Learned estimates of DFT results for materials that may not exist (not first-principles results):

## Mg3AlInO6 (space group P-1, triclinic)
ML-r2SCAN meta-GGA results
maximum phonon gap width Δω_max: 0 cm^-1

## Ba5SrTe6 (space group C2/m, monoclinic)
ML-r2SCAN+rVV10 results
maximum phonon gap width Δω_max: 0 cm^-1

## Ba3PdIr2O9 (space group P63/mmc, hexagonal)
ML-r2SCAN+U results
maximum phonon gap width Δω_max: 73 cm^-1

## Nd3Bi5O12 (space group I-43m, cubic)
ML-r2SCAN meta-GGA results
maximum phonon gap width Δω_max: 29 cm^-1

## Be2ZnB6C6 (space group C2/m, monoclinic)
ML-r2SCAN meta-GGA results
maximum phonon gap width Δω_max: 6 cm^-1

## ScInF6 (space group P-1, triclinic)
ML-r2SCAN+U results
maximum phonon gap width Δω_max: 48 cm^-1

## BaCaSn (space group Pnma)
ML-r2SCAN meta-GGA results
maximum phonon gap width Δω_max: 10 cm^-1

## Mg2Zr3ScTaN8 (space group P2/m, monoclinic)
ML-r2SCAN meta-GGA results
maximum phonon gap width Δω_max: 0 cm^-1

## In2WO6 (space group P321)
ML-r2SCAN meta-GGA results
maximum phonon gap width Δω_max: 56 cm^-1

## Zn5O(PO4)3 (space group P63/m, hexagonal)
ML-r2SCAN meta-GGA results
maximum phonon gap width Δω_max: 284 cm^-1

## H2PtS2 (space group Immm, orthorhombic)
ML-r2SCAN meta-GGA results
maximum phonon gap width Δω_max: 1956 cm^-1

## K3FeF6 (space group P42mc, tetragonal)
ML-r2SCAN+U results
maximum phonon gap width Δω_max: 69 cm^-1

## Ta2FeOsO6 (space group P-4)
ML-r2SCAN+U results
maximum phonon gap width Δω_max: 23 cm^-1

## Lu2CdO4 (space group Pnma, orthorhombic)
ML-r2SCAN meta-GGA results
maximum phonon gap width Δω_max: 18 cm^-1

## LiSi2N3 (space group Cmc21)
ML-r2SCAN meta-GGA results
maximum phonon gap width Δω_max: 44 cm^-1

## MgBeSe2 (space group P3m1, trigonal)
ML-r2SCAN+rVV10 results
maximum phonon gap width Δω_max: 93 cm^-1

## BaMg6Si2As2 (space group I4/mmm, tetragonal)
ML-r2SCAN meta-GGA results
maximum phonon gap width Δω_max: 2 cm^-1

## Cu3NbTe2Se2 (space group Cmm2, orthorhombic)
ML-r2SCAN+rVV10 results
maximum phonon gap width Δω_max: 53 cm^-1

## CdNiP2O7 (space group Pna21, orthorhombic)
ML-r2SCAN+U results
maximum phonon gap width Δω_max: 185 cm^-1

## CaGaSiNiO5 (space group P-1, triclinic)
ML-r2SCAN meta-GGA results
maximum phonon gap width Δω_max: 169 cm^-1

## BiTaO4 (space group P21/c, monoclinic)
ML-r2SCAN meta-GGA results
maximum phonon gap width Δω_max: 20 cm^-1

## MgHgGeSe4 (space group C2/c, monoclinic)
ML-r2SCAN+rVV10 results
maximum phonon gap width Δω_max: 27 cm^-1

## Mg2GeO4 (space group Cmc21, orthorhombic)
ML-r2SCAN meta-GGA results
maximum phonon gap width Δω_max: 2 cm^-1

## BaGaAlSe4 (space group P4/nbm, tetragonal)
ML-r2SCAN+rVV10 results
maximum phonon gap width Δω_max: 72 cm^-1